Estimated by a model fitted to DFT

{"compound": "zinc-blende InP", "system": "Mg_In-Si_P complex", "method": "ML-HSE06", "remark": "shallow levels aren't counted", "transition level above valence band (0/-1) [eV]": 0.12}
{"compound": "silicon", "system": "first-neighbour pair formed by a vacancy left by a missing Si atom and a single Ni interstitial", "method": "estimated HSE06", "remark": "shallow levels aren't counted", "ε(+1/0) − E_V [eV]": 0.11}
{"compound": "diamond", "system": "substitutional Be on the C site as a nearest neighbour of the N interstitial", "method": "ML-estimated HSE06", "energy released by the reaction Be_C(-1) + N_i(0) → Be_C–N_i(-1) [eV]": 3.62}
{"compound": "zinc-blende GaSb", "system": "vacancy of Ga next to interstitial Fe", "method": "ML-HSE06", "energy gain upon v_Ga(-2) + Fe_i(+1) → v_Ga–Fe_i(-1) [eV]": 1.04}
{"compound": "HfZrO4", "space_group": "Pc", "system": "La_Zr-Cu_i pair, an ordered alloy", "method": "ML-estimated HSE06", "remark": "shallow levels aren't counted", "transition level above valence band (+1/0) [eV]": 2.47}
{"compound": "Cu2O", "system": "diffusing W interstitials carrying total charge +1, cuprite", "method": "ML-predicted r2SCAN", "migration barrier [eV]": 0.85}
{"compound": "4H-SiC", "system": "Te_C-V_C complex", "method": "ML-HSE06", "remark": "shallow levels aren't counted", "transition level for 0/-1 relative to the VBM [eV]": 2.89}
{"compound": "alpha-Al2O3", "space_group": "R-3c", "system": "F_O-Co_i complex", "method": "ML-predicted HSE06", "complex binding energy for total charge -1 [eV]": 1.79}
{"compound": "LaAlO3", "space_group": "R-3c", "system": "Ni migration by the interstitial mechanism, rhombohedral, charge 0", "method": "ML-estimated r2SCAN", "kinetic barrier to long-range diffusion [eV]": 1.23}
{"compound": "wurtzite AlN", "space_group": "P63mc", "system": "P at an Al site next to a Co interstitial", "method": "estimated HSE06", "remark": "shallow levels aren't counted", "-2/-3 thermodynamic level below the CBM [eV]": 0.23}
{"compound": "zinc-blende GaP", "system": "W substituting for Ga as a nearest neighbour of a single Be atom replacing Ga", "method": "ML-predicted HSE06", "energy lowering upon pairing, Be_Ga(-1) + W_Ga(0) → Be_Ga–W_Ga(-1) [eV]": 0.08}
{"compound": "monoclinic ZrO2", "system": "Zn on Zr's site next to interstitial H", "method": "ML-HSE06", "binding energy (positive if they attract) (Zn_Zr(-2) + H_i(+1) → Zn_Zr–H_i(-1)) [eV]": 1.08}
{"compound": "sphalerite ZnSe", "system": "B in place of one Zn atom next to Cl in place of one Se atom", "method": "estimated HSE06", "remark": "shallow levels aren't counted", "position of the +2/0 level above the VBM [eV]": 1.78}
{"compound": "monoclinic HfO2", "system": "nearest-neighbor pair of a Co_i interstitial and S substituting for O", "method": "ML-estimated HSE06", "fixed-charge binding energy for S_O(0) + Co_i(-1) → S_O–Co_i(-1) [eV]": 0.67}
{"compound": "rock-salt TiC", "system": "Ru(C) diffusing via V(C)", "method": "estimated r2SCAN", "kinetic barrier to long-range diffusion [eV]": 4.61}
{"compound": "diamond-cubic Ge", "system": "Ga on Ge's site next to interstitial K", "method": "surrogate HSE06", "charge-conserving binding energy for Ga_Ge(-1) + K_i(+1) → Ga_Ge–K_i(0) [eV]": 0.42}
{"compound": "Sc2O3", "space_group": "Ia-3", "system": "Hf migration by the vacancy mechanism, bixbyite, on Sc's site, paired with a vacancy of Sc, charge -2", "method": "estimated r2SCAN", "long-range migration barrier [eV]": 2.95}
{"compound": "zinc-blende SiGe", "space_group": "F-43m", "system": "Pd on Si's site next to vanadium (V, which isn't a vacancy) on Ge's site, an ordered alloy", "method": "ML-predicted hybrid DFT (HSE06)", "binding energy Eb for Pd_Si^0 + vanadium_Ge^1+ -> (Pd_Si-vanadium_Ge)^1+ (positive if bound) [eV]": 0.56}
{"compound": "wurtzite GaN", "space_group": "P63mc", "system": "F_N-Ga_i complex", "method": "surrogate HSE06", "binding energy of the complex formed via F_N(0) + Ga_i(+1) + e⁻ → F_N–Ga_i(0) [eV]": 1.93}
{"compound": "zinc-blende CdTe", "system": "Na_Cd-P_Te complex", "method": "ML-estimated HSE06", "energy released by the reaction Na_Cd(-1) + P_Te(-1) → Na_Cd–P_Te(-2) [eV]": -0.15}
{"compound": "β-Ga2O3", "system": "O at an interstitial site and S at a site normally held by O side by side", "method": "ML-predicted HSE06", "charge-conserving binding energy for S_O(+4) + O_i(+1) → S_O–O_i(+5) [eV]": 1.26}
{"compound": "GaAs", "space_group": "F-43m", "system": "Ni migration by the vacancy mechanism, zinc-blende, on Ga's site, paired with a vacancy of Ga, charge -2", "method": "estimated r2SCAN", "activation energy for migration [eV]": 2.09}
{"compound": "wurtzite ZnO", "system": "1NN complex of a single O vacancy with Li at an interstitial site", "method": "ML-estimated HSE06", "fixed-charge binding energy for v_O(0) + Li_i(+1) → v_O–Li_i(+1) [eV]": 0.1}
{"compound": "cubic BN", "system": "Li-on-B substitution directly beside the Be interstitial", "method": "ML-estimated HSE06", "complex binding energy for total charge 0 [eV]": 4.45}
{"compound": "BAs", "space_group": "F-43m", "system": "interstitial Mn carrying total charge 0, zinc-blende", "method": "ML-HSE06", "diffusion barrier [eV]": 1.78}
{"compound": "quartz-type GeO2", "system": "arsenic on the germanium site paired with yttrium in place of one germanium atom", "method": "ML-estimated HSE06", "binding energy of the pair in charge state -2 [eV]": 0.19}
{"compound": "ceria (CeO2)", "space_group": "Fm-3m", "system": "Ca on Ce's site next to P on Ce's site", "method": "ML-predicted HSE06", "binding energy (Fermi level at mid-gap) [eV]": 0.7}
{"compound": "SnO", "space_group": "P4/nmm", "system": "Be in interstitial configuration in the 0 charge state, tetragonal", "method": "ML-predicted r2SCAN", "long-range migration barrier [eV]": 0.86}
{"compound": "bixbyite In2O3", "system": "V_In vacancy beside S substituting for O", "method": "ML-predicted HSE06", "remark": "shallow levels aren't counted", "energy of the +5/+3 transition above the valence band top [eV]": 1.4}
{"compound": "α-quartz SiO2", "system": "Cu on the Si site paired with an extra, interstitial F atom", "method": "estimated HSE06", "energy gain upon Cu_Si(-1) + F_i(-1) → Cu_Si–F_i(-2) [eV]": 0.31}
{"compound": "In0.5Ga0.5As, with In and Ga in alternate (001) planes (the real alloy is mostly random)", "system": "C_As substitutional defect as a nearest neighbour of substitutional B on the Ga site", "method": "estimated HSE06", "binding energy for B_Ga(0) + C_As(-1) → B_Ga–C_As(-1) [eV]": -0.36}
{"compound": "rock-salt MgO", "system": "nearest-neighbour configuration of Ti at a site normally held by Mg and interstitial O", "method": "ML-predicted HSE06", "binding energy when E_F lies at the conduction band's bottom [eV]": 0.64}